A fitted model's guesses for known or invented materials:

formula  symmetry  functional  remark  result
glassy silver-arsenic-sulfur (13 at.% Ag, 22 at.% As and 65 at.% S)  -  ML-r2SCAN with HSE06's shift  a learned potential made the glass; this method failed a lab check  predicted Tauc-plot optical bandgap 1.60 eV
interface between Ni5Ga3 and 4H-SiC(0001)  -  ML-r2SCAN with HSE06 band edges  this method failed a lab check  Schottky barrier height for electrons 1.36 eV
LuRbBr4(110) surface  C2/c  ML-r2SCAN+rVV10  -  valence band maximum below the vacuum level 6.60 eV
Al2RhLi  Fm-3m  ML-PBEsol  -  resistivity ρ at 300 K 7.7 micro-ohm cm